RuWZn₆ (C2/m)
functional: ML-r²SCAN
elastic anisotropy (universal index): 1.59

AuTh (Pnma)
functional: ML-r²SCAN
elastic anisotropy (universal index): 1.19

Sm2Y7ScSi2Ge3 (P63mc)
functional: ML-r²SCAN
elastic anisotropy (universal index): 0.138

germanium selenide (GeSe) (Imm2)
functional: ML-r2SCAN+rVV10
elastic anisotropy (universal index): 5.7

CaNNa (R3̄)
functional: ML-r²SCAN
elastic anisotropy (universal index): 1.02

CuAu2Zn3 (P6/mmm)
functional: ML-r²SCAN
elastic anisotropy (universal index): 1.69

Mn2Al2Si3Pt7Rh2 (Amm2)
functional: ML-r²SCAN
elastic anisotropy (universal index): 0.48

Al₉Bi₃C₁₀Hf₆ (P2₁/m)
functional: ML-r²SCAN
elastic anisotropy (universal index): 1.67

CoAs (P63/mmc)
functional: ML-r²SCAN
elastic anisotropy (universal index): 0.246

Yb2Cu2O5 (Pna21)
functional: ML-r²SCAN
elastic anisotropy (universal index): 0.39

AgO₂Ti (Pmn2₁)
functional: ML-r2SCAN+U
elastic anisotropy (universal index): 2.28

IrNi₂ (C2/m)
functional: ML-r²SCAN
elastic anisotropy (universal index): 0.61

Zn4CO (P1)
functional: ML-r²SCAN
elastic anisotropy (universal index): 2.36

ScHf3Pd4 (Pm)
functional: ML-r²SCAN
elastic anisotropy (universal index): 1.87

Cu₃PdSm₄ (Pmm2)
functional: ML-r²SCAN
elastic anisotropy (universal index): 1.00

AsAu₂Hg₂ (P2₁/c)
functional: ML-r2SCAN+rVV10
elastic anisotropy (universal index): 2.00